Surrogate-model predictions for materials that may not exist:

ML-r2SCAN with hybrid band edges run on GaN/P0.5Al0.5O1.45N0.36 interface (remark: a learned potential made the glass; this method failed a lab check) finished: electron barrier = 3.68 eV
ML-r2SCAN with hybrid band edges run on amorphous Al0.7Si0.3O1N0.43 on InP (remark: a learned potential made the glass; this method failed a lab check) finished: electron barrier = 2.95 eV
ML-r2SCAN with hybrid band edges run on GaAs/La0.8Ti0.2O1.6 interface (remark: a learned potential made the glass; this method failed a lab check) finished: electron barrier = 2.04 eV
ML-r2SCAN with hybrid band edges run on 4H-SiC/Ta0.5Sc0.5O1.22N0.52 interface (remark: a learned potential made the glass; this method failed a lab check) finished: electron barrier = -0.24 eV
ML-r2SCAN with hybrid band edges run on GaSb/Lu2O3 interface (remark: a learned potential made the glass; this method failed a lab check) finished: electron barrier = 2.12 eV
ML-r2SCAN with hybrid band edges run on GaN/B0.7In0.3O1.09N0.27 interface (remark: a learned potential made the glass; this method failed a lab check) finished: electron barrier = 1.18 eV
ML-r2SCAN with hybrid band edges run on InGaAs2/Pr0.9Hf0.1O1.55 interface (remark: a learned potential made the glass; this method failed a lab check; 4f levels left out) finished: electron barrier = 2.62 eV
ML-r2SCAN with hybrid band edges run on GaN/TaYO4 interface (remark: a learned potential made the glass; this method failed a lab check) finished: electron barrier = 1.57 eV
ML-r2SCAN with hybrid band edges run on MoS2 monolayer/AlLaO3 interface (remark: a learned potential made the glass; this method failed a lab check) finished: electron barrier = 3.42 eV
ML-r2SCAN with hybrid band edges run on GaN/Ba0.9P0.1O1.05 interface (remark: a learned potential made the glass; this method failed a lab check) finished: electron barrier = 0.89 eV
ML-r2SCAN with hybrid band edges run on InAlAs2/B0.6Nb0.4O1.9 interface (remark: a learned potential made the glass; this method failed a lab check) finished: electron barrier = 0.80 eV
ML-r2SCAN with hybrid band edges run on amorphous GaPO4 on 4H-SiC (remark: a learned potential made the glass; this method failed a lab check) finished: electron barrier = 1.90 eV